Estimates, from a fitted model

Columns: ML-estimated band gap [eV]; ML-estimated rigidity [gigapascals]
Cu2Sn0.86Si0.14S3 1.23 27.6
YSi0.1Sb0.9Pt 0.24 56
Ca3Ni6B2N8 1.20 60
Na2SrSi0.7Ge0.3Te4 1.61 10.7
MnSiSb2 0.80 25.1
Al0.3In1.7S3 2.29 23.6
Ce3GeO7 3.06 56
ZnH2C5N8 4.69 13.0
La2HgSe4 1.54 23.2
Y2O2(CN2) 4.76 31.3
CsYbZnS2.76Se0.24 2.59 17.7
InHg4As1.1Br4.9 2.24 9.0
Ho1.35Y0.65O3 5.33 67
EuAl3La4O12 3.44 87
Cs0.5FRb0.5 9.82 11.7
BaCeCuSe3 1.71 23.8
KYP2S6 3.11 13.2
BrClEu 3.37 17.3
Rb3Y2Cl9 6.50 9.1
cubic Fe0.34Cu0.66Cr2S4 (F-43m, cubic) 0.75 38.4
KSr2Nb3O10 3.36 58
trigonal Se0.1O0.9 (P3_121, trigonal) 3.86 7.0
cubic Tl2TcCl6 (Fm-3m, cubic) 2.09 9.5
Si0.2Ge0.8S 1.88 18.2
Ag3SI0.48Br0.52 1.03 11.2
MnGa1.7Al0.3Se4 2.63 21.4
V6NiAg2PtO19 1.63 32.3
NaV0.96Fe0.04O3 2.35 19.8
SrMoSe2 1.10 25.2
CsHo2Li3Te5 1.61 16.8
Cu2SiO4 2.60 54
Na6HgGe5Te4S10 2.18 10.7